# Properties predicted by machine learning for materials that may not exist

compound & space group & functional & permittivity at 633 nm (ε1) \\
\hline
In2RhPd2 & P4/mbm & ML-DFT-r2SCAN & -4.5 \\
Sc8C3S4F & R-3m & ML-DFT-r2SCAN & 6.7 \\
SrPdAl6 & P4/mmm & ML-DFT-r2SCAN & 3.3 \\
IrW5Ti6 & Immm & ML-DFT-r2SCAN & -0.9 \\
MoZn14Ta & Cmmm & ML-DFT-r2SCAN & 2.9 \\
MgCa4Sr15 & P4/mmm & ML-DFT-r2SCAN & -8.2 \\
Ag5Pt7 & Pmm2 & ML-DFT-r2SCAN & -13.9 \\
SiFeNiRu & Pmmm & ML-DFT-r2SCAN & 2.9 \\
Be4Pd11 & Fm-3m & ML-DFT-r2SCAN & -8.0 \\
Nb4Ti8Hf & I4/mmm & ML-DFT-r2SCAN & -3.1 \\
PdCa2 & C2/m & ML-r2SCAN+rVV10 & -7.7 \\
Sn4AgNi3La2 & P-4m2 & ML-DFT-r2SCAN & -0.1 \\